Rough figures, taken from calculations and perturbed at random

| crystal | case | theory | remark | E_m (3D) [eV] |
|---|---|---|---|---|
| gallium arsenide (GaAs) | interstitial hafnium (Hfᵢ) diffusion, q = +2, unpaired electrons: 2 | approximate HSE06 hybrid DFT | The search reached its limit of time before it had tried every likely hop, so a lower path is likelier than usual; If the spin changes on the way, to 0 unpaired electrons, the barrier in r2SCAN could be as low as 0.98 eV; If the spin changes on the way, to 0 unpaired electrons, the barrier in HSE06 could be as low as 1.01 eV | 2.31 |